Estimated by a model fitted to DFT

Task: estimate the ML-estimated HSE06 result for the P_Hf–Oᵢ center in monoclinic HfO₂ (P2₁/c, monoclinic) (remark: shallow levels aren't counted).
Answer: (-3/-1) thermodynamic transition level above the valence band edge 4.48 eV

Task: estimate the ML-estimated r2SCAN result for V_Si-mediated F_Si diffusion in 4H-SiC (P6₃mc, hexagonal) (q=0).
Answer: migration barrier 5.48 eV